YIn3 on Si(001), with segregated O / ML-r²SCAN with HSE06 band edges (remark: this method failed a lab check) / E_c − E_F at the interface: 0.17 eV
hexagonal SrLaMnAlO6 [#194] / ML-r²SCAN+rVV10 / rigidity modulus: 114 GPa
a-SiO2/a-HfO2 heterostructure with a ternary oxide interlayer of 50 cation% Ac and 50 cation% In / ML-DFT (r2SCAN) (remark: a learned potential made the glass; this method failed a lab check; the HfO2 is largely crystalline) / gate threshold voltage shift: -0.459 V
PbHfO3/BiSc0.25In0.75O3 on LaInO3(001) / an ML model of a dielectric-dependent hybrid with spin–orbit coupling (remark: this method failed a lab check) / hole barrier from PbHfO3 into BiSc0.25In0.75O3: 0.07 eV